a-Y0.52Lu0.27Hf0.21Ox by ML-r2SCAN with HSE06's shift (remark: a learned potential made the glass; this method failed a lab check) => predicted Tauc gap 5.32 eV
a-Ta0.81Si0.11Nb0.08O2.45 by ML-r2SCAN with HSE06's shift (remark: a learned potential made the glass; this method failed a lab check) => predicted Tauc gap 4.62 eV
a-Sn0.37Bi0.35Ta0.15Sc0.13O1.835 by ML-r2SCAN with HSE06's shift (remark: a learned potential made the glass; this method failed a lab check) => predicted Tauc gap 3.64 eV
a-La0.52Ti0.29Al0.19O1.645 by ML-r2SCAN with HSE06's shift (remark: a learned potential made the glass; this method failed a lab check) => predicted Tauc gap 4.72 eV